Estimates, from a fitted model

For each compound: ML-estimated formation enthalpy [eV/atom]; ML-estimated thermal conductivity λ [W/(m K)]; ML-estimated Debye temperature [K]
Cl6 Lu1 Na1 Rb2: -2.44 1.0 197
Al1 O4 V1 (Cmcm, No. 63): -2.81 6.6 664
V3CoB3: -0.71 30 829
Ce6 Cs2 O21 S3 Zn2: -2.85 1.7 321
F4 Se1: -1.68 1.3 184
F2In: -2.43 2.6 222
Bi1 K1: -0.44 4.2 127